Estimated by a model fitted to DFT

surrogate r2SCAN predicts that N atom at an interstitial site [-3] in zinc-blende InP has a diffusion barrier of 1.7 eV.
ML-estimated HSE06 gives Ag occupying one Al site directly beside interstitial Co in 2H-AlN (remark: shallow levels aren't counted) a transition level above valence band (0/-1) of 2.8 eV.
ML-predicted HSE06 gives the nearest-neighbour pair of the Li interstitial and a single As atom replacing O in monoclinic HfO2 a binding energy (positive if they attract) (As_O(-1) + Li_i(-1) → As_O–Li_i(-2)) of 0.37 eV.
surrogate HSE06 predicts that the C-on-O substitution with the Cl_i defect as its nearest neighbour in monoclinic ZrO2 (remark: shallow levels aren't counted) has a ε(0/-1) − E_V of 3.36 eV.